Source of all values: a machine-learned model estimating the named method's output, not calculations or measurements. Some random noise has been added.

[surrogate HSE06] The neutral-pair binding energy for the nearest-neighbour configuration of the Mg_Ge substitutional defect and one O atom in place of a host Si atom in SiGe (F-43m) is 3.31 eV.
Question: For As occupying one O site and a single Be atom replacing Sn on neighbouring sites in litharge-type SnO, what is the neutral-pair binding energy (positive when the pair is more stable than its separate neutral parts) in surrogate HSE06? Answer: 0.3 eV.
Question: For an interface holding 0.38 ML of F between TiN(001) and Mo-ended A15-type Mo3Si(110) (remark: this method has passed no lab check, and failed one on pairs that react), what is the relaxed work of adhesion in surrogate r2SCAN+rVV10? Answer: 1.48 J/m².
Here the work of separation (relaxed separated slabs minus the joined interface, per unit area, with the impurity on its preferred side) for Rh(111) on β-gallia-type Ga2O3(010) with 3.6 atoms/nm² of B where the two meet (remark: not checked against measurements) is given by surrogate r2SCAN as about 2.59 J/m².
For Ca occupying one Cd site adjacent to substitutional O on the Te site in zinc-blende CdTe, surrogate HSE06 gives the pair binding strength (energy by which the neutral pair lies below its separate neutral constituents) as 1.2 eV.
The surrogate r2SCAN+rVV10 data give the work of separation after relaxation for Cu(001) bonded to CaF2(111) (fluorite structure) with 7.9 atoms/nm² of Mn in between (remark: this method failed a lab check: a work of adhesion's change between two substrates) as 1.05 J/m².
For a layer of Bi(0001) on a substrate of monoclinic tungsten trioxide-type WO3(001) with an amount of O equivalent to 1.17 ML sandwiched between them (remark: not checked against measurements), surrogate r2SCAN gives the work of adhesion (energy per area to part the interface into relaxed surfaces, leaving the impurity where the energy is lower) as 0.15 J/m2.
System: an added Li atom on top of the layer in the first coordination shell of the Zr adatom in monolayer WSe2; functional: surrogate HSE06; binding energy (neutral pair relative to its separate neutral parts, positive if bound): about 1.9 eV.
Result for Ir(111)/corundum-type Al2O3(01-12) with a sheet density of 6.2e14 Mg atoms per cm² between film and substrate (remark: not checked against measurements), surrogate r2SCAN level, separation energy per unit area (after relaxation, impurity kept on the side that minimizes the energy): 1.5 J/m².
If you need the defect-defect binding energy for the V_N defect and Y on the Ga sublattice on neighbouring sites in wurtzite GaN (remark: all defects neutral), surrogate HSE06 gives about 1.1 eV.
Result for the nearest-neighbour configuration of an interstitial Na atom and the Ti_Ga substitutional defect in β-Ga2O3 (remark: all defects neutral), surrogate HSE06 level, pair binding energy: 0.9 eV.
Entry for the La(111)/Al-ended 312 MAX-type Ti3AlC2(0001) interface with an amount of F equivalent to 1.44 ML (remark: this method has passed no lab check, and failed one on pairs that react): surrogate r2SCAN+rVV10 relaxed work of separation (impurity left on the energetically preferred surface) = about 0.7 J/m².
The surrogate r2SCAN prediction for the relaxed adhesion energy (work per area to split the interface, minimized over which surface keeps the impurity) of B-ended Mo2B(001) (CuAl2 structure) covered first with C impurities at 2.5e14 cm⁻² and then with Cd(0001) (remark: not checked against measurements) is 1.2 J/m².
